| Compound | Symmetry | Case | Functional | Remark | (0/1-) defect level above the top of the valence band [eV] |
|---|---|---|---|---|---|
| SrMgF$_{4}$ | Cmc2$_{1}$ | sulfur replacing fluorine (SF) | ML-r²SCAN with HSE06 band edges | further charges may be stable | 4.53 |